ML estimates for real and hypothetical materials:

We ran ML-r²SCAN+rVV10 with HSE06 band edges on Fm3̄m TbN(100) with a Fd3̄m TiW(100) [bcc (100)] overlayer (remark: this method failed a lab check; 4f levels left out) and found that its n-type Schottky barrier is -0.30 eV.
We ran ML-r²SCAN+rVV10 on the Pna2₁ CdP₂(100)/F4̄3m CdSe(100) interface (remark: this method failed a lab check) and found that its ideal work of separation (W_sep) is 0.63 J m-2.
We ran ML-r²SCAN+U on FMnO₄P (space group C2/c) (T = 300 K) and found that its lattice thermal conductivity κ_pure of isotopically pure material is 13.0 W m⁻¹ K⁻¹.
We ran ML-PBEsol + SOC on the Au-Pt compound AuPt₂ (space group P6₃/mmc) and found that its room-temperature resistivity is 15.3 uOhm cm.
When C₁₂H₁₈MoN₆O₃ (space group R3̄) is calculated with ML-r²SCAN+rVV10, the electron band mass is 17.0 m₀.
When Fm3̄m SrF₂(111) deposited on Fd3̄m Ca₂Ta₂O₇(110) is calculated with ML-r²SCAN+rVV10 with HSE06 band edges, the valence band discontinuity ΔE_v (positive if higher in the film) is -3.81 eV.
We ran ML-HSE06 on the (100) surface of thallium(I) metaborate (space group Pnma) (from the bulk band edges) and found that its ionization potential is 6.08 eV.
When Ba₂Ca₂OP₂ (space group I4/mmm) is calculated with ML-HSE06, the electronic dielectric constant is 6.70.
When CoPOF6 (space group I213) is calculated with ML-r²SCAN+rVV10, the predicted band gap E_g is 1.43 eV.
When a neutral O vacancy (VO) in bismuth molybdenum oxide (Bi₂MoO₆) (space group P4̄2₁m) (O-rich growth conditions) is calculated with ML-HSE06, the E_f is 3.30 eV.
We ran ML-r²SCAN+rVV10 with HSE06 band edges on F4̄3m AlP(110) deposited on I4̄2d AgGaSe₂(101), fit 2 and found that its valence band discontinuity ΔE_v (positive if higher in the film) is -0.32 eV.
When I4/mcm Ni2B(211) on R-3m Bi(01-12) is calculated with ML-r²SCAN+rVV10 (remark: this method failed a lab check), the ideal work of separation (W_sep) is 1.85 J m-2.
When the (023) surface of potassium uranium plutonium selenide (K₂UPu₂Se₆) (space group C2/m) is calculated with ML-r²SCAN+rVV10, the surface energy is 0.51 J m-2.
We ran ML-r2SCAN on TmAg3Cl6 (space group R-3) and found that its enthalpy of formation is -1.47 eV/atom.
We ran ML-r2SCAN on the Y-Ru-Al compound Y₂Ru₅Al₉ (space group I4/mmm) and found that its Drude plasma frequency is 2.49 eV.
When the (001) surface of titanium copper silicide (TiCuSi) (space group Pnma) is calculated with an ML model of the study of adsorption in HSE06 (starting from r²SCAN's structures), the energy of sulfur adsorption with the Heyd–Scuseria–Ernzerhof (HSE06) functional is -2.80 eV.
We ran ML-r²SCAN+U on Ti and V on each other's sites in SrTiV2O8 (space group C2/m) (charge: 0) and found that its ΔE for site exchange of a nearby atom pair is 1.60 eV.
We ran ML-r²SCAN+rVV10 on cesium niobium sulfide (CsNbS₃) (space group P6₃mc) and found that its enthalpy of formation is -1.32 eV/atom.
We ran ML-r²SCAN+rVV10 on the (110) surface of dilithium telluride (space group Fm3̄m) (from the bulk band edges) and found that its ionization potential is 5.31 eV.
We ran ML-r2SCAN on Ag₂Ga₇Ni₄SrZn (space group P6̄m2) and found that its shear elastic modulus is 40.7 GPa.
We ran ML-r2SCAN on melt-quenched amorphous Si₀.₅₈Ca₀.₃₁Y₀.₁₁O₁.₁₀₉N₀.₃₅ (remark: a learned potential made the glass) and found that its static dielectric constant ε_0 is 9.9.
We ran ML-r²SCAN with HSE06 band edges on an YNi₃/GaSb(100) stack (remark: this method failed a lab check) and found that its n-type Schottky barrier is 0.10 eV.
We ran an ML model of the study of adsorption in HSE06 (starting from r²SCAN's structures) on the (101̄1) surface of platinum monobismuthide (space group P6₃/mmc) and found that its energy of hydrogen adsorption with the Heyd–Scuseria–Ernzerhof (HSE06) functional is -0.13 eV.
When one nickel and one germanium atom with their lattice sites swapped in nickel germanide (Ni₃Ge₄) (space group C2/m) (charge: 0) is calculated with ML-r2SCAN, the ΔE for site exchange of a nearby atom pair is 1.60 eV.
We ran ML-r2SCAN on a neutral O vacancy (VO) in B₈Ga₃Ge₄MgO₂₄ (space group R3̄) (O-rich growth conditions) and found that its E_f is 4.59 eV.
When barium nitride (Ba₅N₃) (space group P6₃/mcm) is calculated with ML-r²SCAN+rVV10, the predicted band gap E_g is 0.00 eV.
When Cmc2₁ Bi₂SiO₅(100) with a P4/mbm Hf₃Si₂(100) overlayer is calculated with ML-r²SCAN+rVV10 with HSE06 band edges (remark: this method failed a lab check), the n-type Schottky barrier is 1.11 eV.
When the (211) surface of Sn-Y compound Sn₅Y₄ (space group I4/mmm) is calculated with ML-r2SCAN, the surface energy is 0.87 J m-2.
We ran ML-HSE06 on aluminum scandium vanadium oxide (Al₇ScV₂₄O₇₂) (space group C2) and found that its predicted band gap E_g is 3.95 eV.
When the (001) surface of potassium sulfide (KS₉) (space group C2) is calculated with ML-r2SCAN, the ionization potential is 5.10 eV.
When P63/m Nb3Se4(10-10) on P3221 SiO2(01-11) is calculated with ML-r²SCAN+rVV10 with HSE06 band edges (remark: this method failed a lab check), the n-type Schottky barrier is 3.16 eV.
We ran ML-r²SCAN+rVV10 on the (011) surface of O₄SeSi (space group Pnma) and found that its ionization potential is 7.95 eV.